Compound & Space group & System & Theory & Mean lattice thermal conductivity with one isotope of each element at 300 K by the Boltzmann equation in r2SCAN [W/(m K)] \\
\hline
Cs3ScAs2 & Ibam & - & ML-r2SCAN+rVV10 & 0.66 \\
tetragonal PrAsO$_{4}$ & I4$_{1}$/amd, tetragonal & - & ML-r²SCAN & 10.8 \\
orthorhombic Ca$_{3}$Ga$_{4}$O$_{9}$ & Cmm2, orthorhombic & - & ML-r²SCAN & 1.92 \\
rhombohedral FrAcSe$_{2}$ & R$\bar{3}$m, rhombohedral & temperature: 300 & ML-r2SCAN+rVV10 & 2.05 \\